Estimated by a model fitted to DFT

Formula & Symmetry & Case & Functional & Remark & Result \\
\hline
cuprite Cu2O & - & Na substituting for Cu directly beside Br occupying one O site & ML-predicted HSE06 & shallow levels aren't counted & transition level for +1/-1 relative to the VBM 1.27 eV \\
HfZrO4 & Pc & Mg_Hf-Cr_i pair, an ordered alloy & ML-HSE06 & shallow levels aren't counted & +1/0 thermodynamic level (from VBM) 2.73 eV \\
wurtzite AlN & - & nearest-neighbour pair of As at a site normally held by Al and a single Nb atom replacing Al & ML-predicted HSE06 & shallow levels aren't counted & transition level above valence band (+2/+1) 2.81 eV \\
α-quartz GeO2 & P3121 & W-on-Ge substitution directly beside H at an interstitial site & ML-predicted HSE06 & shallow levels aren't counted & +2/+1 level relative to the VBM 2.43 eV \\
α-Al2O3 & - & C on O's site next to Fe on Al's site & surrogate HSE06 & shallow levels aren't counted & (+6/+5) level measured from the valence band maximum 0.37 eV \\
wurtzite ZnO & - & complex of molybdenum on the zinc site and a V_O vacancy & ML-HSE06 & shallow levels aren't counted & E(+1/0) − E_VBM 2.23 eV \\
bixbyite In2O3 & - & Te on O's site next to Zn on In's site & surrogate HSE06 & shallow levels aren't counted & E(+5/+3) − E_VBM 1.1 eV \\
diamond-cubic Ge & Fd-3m & Bi_Ge-Br_Ge pair & ML-HSE06 & shallow levels aren't counted & ε(+2/+1) above the valence band maximum 0.39 eV \\
hexagonal GaN & - & Cl_i-F_i pair & estimated HSE06 & shallow levels aren't counted & 0/-1 level, VBM-referenced 2.93 eV \\
rock-salt MgO & - & C_i interstitial next to a Ni_i interstitial & ML-predicted HSE06 & shallow levels aren't counted & location of ε(+4/+3) above the valence band edge 1.35 eV \\
α-quartz SiO2 & - & first-neighbour pair formed by a single I atom replacing O and a single Al atom replacing Si & surrogate HSE06 & shallow levels aren't counted & transition level above valence band (+1/0) 1.87 eV \\
antiferrodistortive SrTiO3 & - & Fe_Ti-Si_Ti complex & surrogate HSE06 & shallow levels aren't counted & location of ε(+1/-1) above the valence band edge 0.88 eV \\